{"formula": "BaCaF", "sg": "#129", "case": "(203) facet", "xc": "ML-r2SCAN", "work function [eV]": 2.38}